Estimates, from a fitted model

For each compound: ML-estimated energy gap [eV]; ML-estimated total thermal conductivity [W m⁻¹ K⁻¹]; ML-estimated bulk modulus [GPa]; ML-estimated modulus of rigidity [GPa]; ML-estimated highest phonon frequency [cm⁻¹]
ZnCd3(OCl2)2: 3.6 1.40 39.7 15.1 557
Co2MgGe0.2Si1.8O7: 3.9 3.06 140 71 1000
Cl2Cu2O4Sr3: 1.5 3.05 77 42.9 543
EuV2Sb0.15Bi0.85O8: 2.7 2.31 104 40.8 931
Cs1.8Rb0.2SnIBr5: 2.2 0.412 11.3 5.9 215
Mn(PrSe2)2: 1.4 1.27 62 27.2 223
O6S2Zr (P21/c): 5.0 3.47 33.0 20.5 1181
Ce2GdNb2CoO11: 2.4 1.75 154 65 788
BaGeK2O4: 4.9 1.70 55 23.7 754
GeKPS4: 2.8 1.30 16.0 9.3 530
Zn0.6Ga0.4H0.5Ir1.5N3: 1.3 12.1 220 83 1232
CoH2O4Sn: 2.8 3.95 110 53 2057
barium potassium oxide Ba0.55K0.45O2: 3.6 1.66 43.8 18.6 963
titanium hafnium sulfide Ti0.98Hf0.02S3: 1.0 3.49 48.3 27.1 557
AgHg1.85Zn0.15AlTe4: 0.78 0.64 40.8 16.1 309
Mn2.48Fe0.52O4: 1.7 4.41 165 52 658